Crystal & Theory & Remark & E_form [eV per atom] \\
\hline
amorphous Si89Ti11 oxynitride with 30% N & ML-r2SCAN meta-GGA & a learned potential made the glass & -2.3 \\
amorphous As11Te40S49 & ML-r2SCAN+D3 & a learned potential made the glass & 0.0 \\
amorphous Si51Mg36Ti13 oxynitride with 31% N & ML-r2SCAN meta-GGA & a learned potential made the glass & -2.3 \\
amorphous Si89Al5Sc6 oxynitride with 9% N & ML-r2SCAN meta-GGA & a learned potential made the glass & -2.8 \\
amorphous Ge38Ga24As4S34 & ML-r2SCAN+D3 & a learned potential made the glass & -0.3 \\
amorphous Si17Te83 & ML-r2SCAN+D3 & a learned potential made the glass & 0.1 \\
amorphous Ge27Si15As19Te39 & ML-r2SCAN+D3 & a learned potential made the glass & 0.1 \\
amorphous (SiO2)0.742(La2O3)0.233(Ga2O3)0.025 & ML-r2SCAN meta-GGA & a learned potential made the glass & -3.2 \\